Surrogate-model predictions

* HfZrO4 in Pc, N on O's site next to W on Zr's site, an ordered alloy: ML-estimated HSE06 (remark: shallow levels aren't counted) (0/−) acceptor level below the conduction band 1.46 eV
* 2H-MoS2 in P63/mmc, C on S's site next to Y on Mo's site: ML-predicted HSE06 (remark: shallow levels aren't counted) (−/2−) double acceptor level above the valence band 0.91 eV
* 3C-SiC in F-43m, Mg–vacancy pair moving on the Si sublattice, charge state -1: ML-r2SCAN migration barrier 4.34 eV
* α-quartz SiO2 in P3_221, defect pair of a C atom occupying an O lattice site and Fe in an interstitial position: ML-HSE06 (remark: shallow levels aren't counted) (−/2−) double acceptor level below the conduction band 0.85 eV
* B3 AlAs, defect pair of a vacant As site and Cu in an interstitial position: surrogate HSE06 (remark: shallow levels aren't counted) (−/2−) double acceptor level above the valence band 2.02 eV
* wurtzite AlN in P6_3mc, defect pair of an As atom occupying a N lattice site and a Re atom occupying an Al lattice site: ML-HSE06 (remark: shallow levels aren't counted) (2+/+) double donor level above the valence band 2.22 eV
* sapphire (Al2O3), defect pair of a B atom occupying an Al lattice site and an In atom occupying an Al lattice site: ML-HSE06 E_b (energy released on pairing) for (B_Al–In_Al)^{×} formed from B_Al^{×} + In_Al^{×} 0.31 eV
* beta-Ga2O3 in C2/m, Be on Ga's site next to Ni on Ga's site: ML-HSE06 E_b (energy released on pairing) for neutral defects 0.55 eV